Surrogate-model predictions

1. monoclinic ZrO2 [P21/c], Ca_Zr substitutional defect with the W-on-Zr substitution as its nearest neighbour: ML-HSE06 binding energy for Ca_Zr(-2) + W_Zr(0) → Ca_Zr–W_Zr(-2) 0.15 eV
2. wurtzite GaN [P63mc], substitutional C on the N site and the Nb_Ga substitutional defect side by side: ML-predicted HSE06 reaction energy gain for C_N(-1) + Nb_Ga(+1) → C_N–Nb_Ga(0) 0.81 eV
3. crystalline InGaZnO4, with Ga and Zn ordered in rows, F on O's site next to interstitial Fe: surrogate HSE06 (remark: shallow levels aren't counted) +2/+1 charge-state transition energy above the VBM 2.33 eV
4. m-HfO2, chromium interstitial next to interstitial lithium: ML-predicted HSE06 binding energy of the +2 complex -0.09 eV
5. cubic BN, bromine replacing a nitrogen atom next to lutetium at a boron site: estimated HSE06 complex binding energy for total charge 0 0.86 eV
6. SiC [F-43m], interstitial Ca diffusion, 3C, charge +2: surrogate r2SCAN diffusion barrier 2.27 eV
7. corundum (Al2O3), La_Al-Cr_i pair: ML-estimated HSE06 complex binding energy with E_F at the conduction band's bottom 0.64 eV
8. zinc-blende ZnS, Al_Zn-F_S complex: ML-HSE06 binding energy for all-neutral constituents 1.81 eV